Machine-learning estimates, not calculations

The nearest-neighbour configuration of an interstitial Li atom and the As-on-O substitution in alpha-quartz SiO2 was studied in estimated HSE06, where its pair binding energy (As_O(+2) + Li_i(+1) → As_O–Li_i(+3)) equals -0.99 eV.

Within estimated HSE06, one Y atom in place of a host Ga atom directly beside substitutional Se on the P site in zinc-blende GaP (F-43m) is found to have a binding energy (positive if they attract) (between neutral defects) of 0.13 eV.

P substituting for O next to a V_O vacancy in theta-Al2O3 (C2/m) was studied in ML-estimated HSE06, where its fixed-charge binding energy (q = +5) equals -2.15 eV.

Within surrogate HSE06, Fe atom at an interstitial site carrying total charge +2 in bixbyite Sc2O3 is found to have a migration barrier of 1.52 eV.

A complex of a chlorine interstitial and a potassium atom at an interstitial site in zinc-blende GaAs was studied in estimated HSE06 (remark: shallow levels aren't counted), where its +2/0 thermodynamic level (from VBM) equals 0.42 eV.

Within surrogate r2SCAN, interstitial As in the +5 charge state in rhombohedral LaAlO3 is found to have a migration energy of 2.68 eV.

Within ML-estimated HSE06, Ni on La moving with a neighbouring V_La in charge state -4 in La2O3 (P-3m1) (hexagonal) is found to have a kinetic barrier to long-range diffusion of 1.52 eV.

In substituting for Si and the O_N substitutional defect on neighbouring sites in β-Si3N4 was studied in surrogate HSE06 (remark: shallow levels aren't counted), where its 0/-2 level below the conduction band minimum equals 1.21 eV.

The Sn_B-Be_i complex in BN (F-43m) was studied in estimated HSE06 (remark: shallow levels aren't counted), where its CBM-referenced depth of ε(0/-1) equals 0.53 eV.

Within surrogate HSE06, an extra Si atom between lattice sites adjacent to interstitial Fe in diamond cubic Si (Fd-3m) is found to have a complex binding energy for total charge +1 of 1.25 eV.

Interstitial H next to interstitial H in MgO (Fm-3m) was studied in ML-HSE06 (remark: shallow levels aren't counted), where its transition level above valence band (0/-2) equals 5.98 eV.

One Si atom in an interstitial position paired with the Co interstitial at nearest-neighbour distance in zircon-type ZrSiO4 was studied in surrogate HSE06, where its binding energy (positive if they attract) (between neutral defects) equals 1.64 eV.

Mg on Ge's site next to S on O's site in alpha-quartz GeO2 (P3121) was studied in surrogate HSE06, where its binding energy of the +2 complex equals 4.54 eV.

Within ML-HSE06, Al at a C site paired with H in place of one C atom in C (Fd-3m) is found to have a binding energy (positive if they attract) (Fermi level at the conduction band's bottom) of -0.27 eV.

The +3 state of the interstitial Bi atom in SiC (F-43m) (3C) was studied in ML-estimated r2SCAN, where its energy barrier for diffusion (excluding formation) equals 3.67 eV.

Within surrogate HSE06, a complex of La at a site normally held by W and C at an interstitial site at nearest-neighbour separation in bulk 2H-WS2 (remark: shallow levels aren't counted) is found to have a transition level for -1/-2 relative to the VBM of 1.32 eV.

A single I atom replacing F as a nearest neighbour of La occupying one Ca site in fluorite CaF2 was studied in ML-estimated HSE06 (remark: shallow levels aren't counted), where its (+4/+3) level measured from the valence band maximum equals 0.42 eV.

Within estimated HSE06, the As_Hf-V_O complex in monoclinic HfO2 (P21/c) is found to have a binding energy evaluated at the conduction band's bottom of 1.81 eV.

A nearest-neighbor pair of substitutional beryllium on the indium sublattice and an arsenic atom occupying an indium site in bixbyite In2O3 was studied in estimated HSE06, where its neutral complex dissociation energy equals 1.92 eV.

Mg on Ti's site next to Sb on Ti's site in rutile TiO2 was studied in estimated HSE06 (remark: shallow levels aren't counted), where its E(-1/-2) − E_VBM equals 3.14 eV.

Within ML-predicted HSE06, an extra, interstitial F atom beside Ba in place of one Zr atom in m-ZrO2 (remark: shallow levels aren't counted) is found to have a 0/-1 charge-state transition energy above the VBM of 0.97 eV.

Within estimated HSE06, a nearest-neighbor pair of the oxygen vacancy and beryllium substituting for hafnium in HfZrO4 (Pc) (an ordered alloy) is found to have a binding energy associated with Be_Hf(-2) + v_O(+2) → Be_Hf–v_O(0) of 1.99 eV.

Cu migration by the interstitial mechanism in SiGe (F-43m) (ordered zinc-blende, charge -1) was studied in estimated r2SCAN, where its activation energy for migration equals 0.62 eV.

Within surrogate HSE06, a complex of Ca at a Ga site and Sr replacing a Ga atom in wurtzite GaN is found to have a binding energy of the complex formed via Ca_Ga(0) + Sr_Ga(+1) → Ca_Ga–Sr_Ga(+1) of 0.55 eV.